ML-HSE predicts that InHS in Pnnm, #58 has a predicted smallest direct band-gap energy E_g,dir of 2.68 eV.

ML-r²SCAN predicts that ordered Na0.75Li0.25Si in Pnma, #62 has a predicted smallest direct band-gap energy E_g,dir of 1.59 eV.

ML-HSE gives calcium selenate (CaSeO4) in I-4, #82 a predicted smallest direct band-gap energy E_g,dir of 6.46 eV.

ML-r²SCANh gives Cs6AlSb3 in P6_3/mmc, #194 a predicted smallest direct band-gap energy E_g,dir of 1.46 eV.

ML-HSE gives K2TeI4 in I4/m, #87 a predicted smallest direct band-gap energy E_g,dir of 2.65 eV.

ML-r²SCAN gives Zn4InAlAs2Se4 in C2, #5 a predicted smallest direct band-gap energy E_g,dir of 1.46 eV.

ML-r²SCAN+rVV10 predicts that Hg4AsS4Cl3 in C2 has a predicted smallest direct band-gap energy E_g,dir of 2.23 eV.

ML-HSE predicts that C2H5N3OS in P2_1/c, #14 has a predicted smallest direct band-gap energy E_g,dir of 4.85 eV.

ML-HSE gives SrCaMn12Si2O24 in C2/m a predicted smallest direct band-gap energy E_g,dir of 2.05 eV.

ML-HSE gives Mg(NbO)2(PO4)2 in C2/m, #12 a predicted smallest direct band-gap energy E_g,dir of 1.83 eV.

ML-HSE gives BaCaCl4F16 in I-4, #82 a predicted smallest direct band-gap energy E_g,dir of 5.31 eV.

ML-HSE gives C28H46Pt in P-1, #2 a predicted smallest direct band-gap energy E_g,dir of 3.66 eV.